the AlRh(101̄2) surface in P6/mmm was studied in ML-r²SCAN+rVV10, where its work function equals 4.66 eV.
Within ML-r²SCAN+rVV10, the InBaLiS₃(100) surface in Imm2 is found to have an ionization potential of 5.50 eV.
Within ML-r²SCAN+rVV10 on a learned potential's paths, interstitial Zn diffusion in Cd₂Zn₁₁Se₃S₁₀ in P6₃mc (ion charge: 2, path: the easiest) is found to have a migration barrier of 0.66 eV.
silicon boron aluminum oxynitride glass (Si₀.₆₃B₀.₂Al₀.₁₇O₁.₀₆₄N₀.₅₀₁) was studied in ML-r²SCAN with HSE06's shift (remark: a learned potential made the glass; this method failed a lab check), where its predicted Tauc gap equals 5.53 eV.
Within ML-r2SCAN, Al4V2Ga8Ag in P3m1 is found to have a plasma frequency of 3.36 eV.
bilayer MnCoTe₄ was studied in ML-r²SCAN+rVV10 (remark: this method failed a lab check), where its work of separation equals 0.512 J/m².
The Pd–Ge exchange defect in Pd₅Ge in C2/m (charge: 0) was studied in ML-r2SCAN, where its energy to exchange two nearby atoms equals 0.96 eV.
the Al(H) alloy at 400 K was studied in ML-r2SCAN, where its free energy of segregation to grain boundaries equals -0.23 eV.
Within ML-r2SCAN, amorphous Fe67P15B10Si8 (remark: a learned potential made the glass) is found to have a formation energy of -0.10 eV/atom.
Within ML-r²SCAN+rVV10 with HSE06 band edges, a tetragonal Nb₅Se₄(100) contact on trigonal CaSb₂O₆(101̄1) (remark: this method failed a lab check) is found to have an electron barrier of 0.58 eV.
Within ML-r2SCAN, Mo₃WTe₆Se₂ in P3m1 is found to have a static dielectric constant of 15.5.
Within ML-r²SCAN+rVV10, hexagonal WSe₂(0001) with a fcc Pt(100) overlayer (remark: this method failed a lab check) is found to have a work of separation of 1.19 J/m².